According to ML-r2SCAN+rVV10, a HfTe8(10-17) slab [R-3, No. 148] has a surface formation energy of 0.26 J m-2.
According to ML-r2SCAN, an InNiSeS(011) slab [I212121, No. 24] has a surface formation energy of 0.46 J m-2.
According to ML-r2SCAN, a Bi3In2S4Cl2F(40-1) slab [C2/m, No. 12] has a surface formation energy of 0.17 J m-2.
At the ML-r2SCAN level, a Sc10Se19(001) slab [P42/n, No. 86] shows a surface formation energy of 0.47 J m-2.